Cs6LaLuSb8S18 (P-3m1) was studied in ML-r2SCAN meta-GGA, where its electron effective mass equals 0.5 m0.
Within ML-r2SCAN meta-GGA, Na3La7Si2O16 (P-1) is found to have an electron effective mass of 1.7 m0.
Within ML-r2SCAN meta-GGA, SrLaSi4N7 (P63mc) is found to have an electron effective mass of 0.5 m0.
HgZn15Si16N32 (P1) was studied in ML-r2SCAN meta-GGA, where its electron effective mass equals 0.4 m0.